| compound | symmetry | system | method | remark | result |
|---|---|---|---|---|---|
| Ce2MnSe4 | Pc, #7 | interstitial Se (Se_i) diffusion, path: the easiest | ML-HSE06 on a learned potential's paths | - | E_mig 0.51 eV |
| Ga0.625In0.375As/Ga0.5625In0.4375P heterojunction grown on InP(110) | - | - | ML-HSE06 + SOC | this method failed a lab check | valence-band offset (In0.375Ga0.625As minus In0.4375Ga0.5625P) 0.30 eV |
| amorphous Ge28Te17S55 | - | - | ML-r²SCAN with HSE06's shift | a learned potential made the glass; this method failed a lab check | estimated Tauc gap 1.45 eV |
| film of a-Tm2O3 on single-layer molybdenum disulfide | - | - | ML-r²SCAN with hybrid band edges | a learned potential made the glass; this method failed a lab check; 4f levels left out | conduction band offset (CBO, barrier for electrons) 3.28 eV |
| Bi | R-3m, #166 | dilute Si impurity | ML-r²SCAN+rVV10 | - | solution energy E_sol (elemental solute reference) 1.23 eV |
| arsenic-tellurium-selenium glass (42 at.% As, 16 at.% Te and 42 at.% Se) | - | - | ML-r²SCAN+rVV10 | a learned potential made the glass | formation energy E_f 0.02 eV/atom |
| CuScTi10O22 | C2/m, #12 | - | ML-HSE06 | - | high-frequency dielectric constant ε∞ 5.18 |
| Zn3Pt | P63/mmc | - | ML-r2SCAN | - | shear modulus 40.5 GPa |